Calculated results with some random noise added

With approximate HSE06, we obtain for B on Al's site next to a vacancy of N in wurtzite AlN [P63mc] (remark: B_Al–v_N(-3) can rearrange into a lower defect; B_Al–v_N can rearrange into a lower defect) a binding energy (positive if they attract) (B_Al(0) + v_N(-2) + e⁻ → B_Al–v_N(-3)) of 0.49 eV.